Machine-learning estimates, not calculations

- beta-Ga2O3 in C2/m, P on Ga's site next to Y on Ga's site: ML-predicted HSE06 Eb for EF at the CBM (positive = bound) 0.36 eV
- zinc blende cadmium telluride in F-43m, no. 216, V_Cd-mediated W_Cd diffusion, charge state -3: ML-HSE06 migration barrier 1.57 eV
- alpha-aluminum oxide, interstitial Cl next to a substitutional Mg impurity at the Al site: ML-estimated HSE06 Eb for Mg_Al^- + Cl_i^- -> (Mg_Al-Cl_i)^2- (positive = bound) 0.08 eV
- monoclinic HfO2 in P21/c, B on Hf's site next to Ti on Hf's site: ML-HSE06 Eb for neutral pair from neutral constituents (positive = bound) 0.32 eV
- InGaZnO4 in P2/m, As on In's site next to N on O's site, an ordered alloy: ML-HSE06 (remark: shallow levels aren't counted) (2+/6+) level relative to the valence band maximum 0.65 eV
- 4H-SiC in P63mc, interstitial F next to interstitial Mn: surrogate HSE06 Eb for F_i^+ + Mn_i^+ -> (F_i-Mn_i)^2+ (positive = bound) 1.43 eV
- alpha-quartz silica, vacancy on the Si sublattice next to a substitutional K impurity at the Si site: ML-estimated HSE06 (remark: shallow levels aren't counted) (3-/2-) level's depth below the conduction band minimum 3.72 eV
- beta-silicon nitride, substitutional Re impurity at the Si site next to a substitutional C impurity at the N site: estimated HSE06 Eb for neutral pair from neutral constituents (positive = bound) 2.26 eV
- WC-type tantalum nitride in P-6m2, no. 187, V_N-mediated Mn_N diffusion: ML-predicted r²SCAN migration barrier 4.8 eV
- zirconium silicate in I4_1/amd, no. 141, substitutional Fe impurity at the Zr site next to a substitutional Al impurity at the Zr site: surrogate HSE06 Eb for Al_Zr^0 + Fe_Zr^+ -> (Al_Zr-Fe_Zr)^+ (positive = bound) 0.39 eV
- alpha-quartz GeO2 in P3121, Mg on Ge's site next to Si on Ge's site: estimated HSE06 Eb for Mg_Ge^+ + Si_Ge^0 -> (Mg_Ge-Si_Ge)^+ (positive = bound) 0.58 eV
- wurtzite zinc oxide, substitutional Mn impurity at the Zn site next to a substitutional Cu impurity at the Zn site: ML-HSE06 Eb for Cu_Zn^0 + Mn_Zn^+ -> (Cu_Zn-Mn_Zn)^+ (positive = bound) 0.25 eV
- anatase titanium dioxide in I4_1/amd, no. 141, substitutional Te impurity at the O site next to a substitutional Re impurity at the Ti site: ML-predicted HSE06 Eb for Re_Ti^3+ + Te_O^0 -> (Re_Ti-Te_O)^3+ (positive = bound) 0.12 eV
- zinc blende indium phosphide in F-43m, no. 216, substitutional Li impurity at the In site next to a substitutional Hf impurity at the In site: ML-HSE06 Eb for neutral pair from neutral constituents (positive = bound) 1.62 eV
- cubic gallium arsenide, substitutional S impurity at the As site next to a substitutional Nb impurity at the Ga site: ML-predicted HSE06 Eb for Nb_Ga^0 + S_As^+ -> (Nb_Ga-S_As)^+ (positive = bound) 0.39 eV
- wurtzite aluminum nitride, substitutional Si impurity at the Al site next to a substitutional Mo impurity at the Al site: ML-predicted HSE06 Eb for Mo_Al^2+ + Si_Al^+ -> (Mo_Al-Si_Al)^3+ (positive = bound) -1.01 eV
- c-indium(III) oxide, substitutional Zn impurity at the In site next to a substitutional Ca impurity at the In site: ML-estimated HSE06 Eb for neutral pair from neutral constituents (positive = bound) 1.09 eV
- zircon-type hafnium silicate, substitutional Mn impurity at the Si site next to a substitutional Al impurity at the Si site: ML-HSE06 Eb for Al_Si^- + Mn_Si^2- -> (Al_Si-Mn_Si)^3- (positive = bound) -0.65 eV
- cubic diamond (carbon), substitutional N dopant next to a substitutional Ga dopant: ML-HSE06 Eb for Ga_C^- + N_C^0 -> (Ga_C-N_C)^- (positive = bound) 1.66 eV
- copper(I) oxide in Pn-3m, no. 224, substitutional Fe impurity at the Cu site next to a substitutional Al impurity at the Cu site: surrogate HSE06 Eb for neutral pair from neutral constituents (positive = bound) 0.19 eV
- monoclinic ZrO2 in P21/c, Na on Zr's site next to a vacancy of Zr: ML-estimated HSE06 Eb for Na_Zr^3- + V_Zr^0 -> (Na_Zr-V_Zr)^3- (positive = bound) 0.92 eV
- fluorite calcium fluoride, substitutional Mn impurity at the Ca site next to a substitutional C impurity at the F site: ML-predicted HSE06 Eb for C_F^2+ + Mn_Ca^0 -> (C_F-Mn_Ca)^2+ (positive = bound) 2.31 eV
- zinc blende gallium phosphide in F-43m, no. 216, Si interstitial migration, charge state 0: estimated r²SCAN migration barrier 0.76 eV
- zinc blende ZnSe in F-43m, no. 216, Mn interstitial migration, charge state +2: ML-r²SCAN migration barrier 0.61 eV
- zinc-blende ZnS in F-43m, As on S's site next to Be on Zn's site: estimated HSE06 (remark: shallow levels aren't counted) (-/0) level relative to the valence band maximum 1.08 eV
- cubic aluminum arsenide, interstitial Li next to a vacancy on the Al sublattice: surrogate HSE06 Eb for V_Al^2- + Li_i^+ -> (V_Al-Li_i)^- (positive = bound) 1.31 eV
- silicon-I, Si self-interstitial next to interstitial Ni: ML-HSE06 Eb for neutral pair from neutral constituents (positive = bound) 0.79 eV
- cubic yttria, interstitial K next to a substitutional P impurity at the O site: ML-estimated HSE06 (remark: shallow levels aren't counted) (+/2+) level relative to the valence band maximum 2.39 eV
- cubic scandia in Ia-3, no. 206, substitutional N impurity at the O site next to a substitutional In impurity at the Sc site: ML-HSE06 (remark: shallow levels aren't counted) (-/0) level relative to the valence band maximum 2.14 eV
- ceria (cerium dioxide), interstitial vanadium next to interstitial Fe: estimated HSE06 (remark: shallow levels aren't counted) (-/0) level's depth below the conduction band minimum 0.18 eV
- bulk 2H-tungsten disulfide in P6_3/mmc, no. 194, Lu interstitial migration, charge state +3: estimated r²SCAN migration barrier 1.36 eV
- hexagonal gallium nitride, substitutional Si impurity at the Ga site next to a substitutional Na impurity at the Ga site: surrogate HSE06 Eb for Na_Ga^0 + Si_Ga^+ -> (Na_Ga-Si_Ga)^+ (positive = bound) 0.49 eV